Estimates, from a fitted model

The ML-estimated high-frequency dielectric constant of BaLaDyGa2O7 at room temperature is 3.9.

The ML-estimated high-frequency dielectric constant of CdZrGeO5 at room temperature is 3.7.